Machine-learning estimates, not calculations

- Au (001) in contact with rutile-structured TiO$_2$ (101): ML-predicted r2SCAN+rVV10 (remark: this method failed a lab check: a work of adhesion's change between two substrates) work of separation 0.68 J/m²
- Fddd TiSi2(111) on Pnma NdRhO3(001): ML-predicted r2SCAN+rVV10 (remark: this method failed a lab check: work of separation) work of separation 2.86 J/m²
- hexagonal Mg (10$\bar{1}$1)/rhombohedral SbI$_3$ (10$\bar{1}$1): ML-predicted r2SCAN+rVV10 (remark: this method failed a lab check: work of separation) work of separation 1.01 J/m²
- cubic FeCo (110)/columbite CaNb$_2$O$_6$ (100): ML-predicted r2SCAN+rVV10 (remark: this method failed a lab check: work of separation) work of separation 0.51 J/m²
- fergusonite GdNbO$_4$ (110)/rhombohedral Ba$_3$Nb$_2$O$_8$ (01$\bar{1}$2): ML-predicted r2SCAN+rVV10 work of separation 1.31 J/m²
- Be(0001) on AlF3(10−10) (rhombohedral trifluoride structure): ML-predicted r2SCAN+rVV10 (remark: this method failed a lab check: a work of adhesion's change between two substrates) work of separation 0.47 J/m²
- P63/mmc WSe2(0001) on I41/a SrAu2O4(112): ML-predicted r2SCAN+rVV10 work of separation 0.39 J/m²
- I4/mmm ZrAl3(001) on P4/nmm Ba2OTe(001): ML-predicted r2SCAN+rVV10 (remark: this method failed a lab check: work of separation) work of separation 0.45 J/m²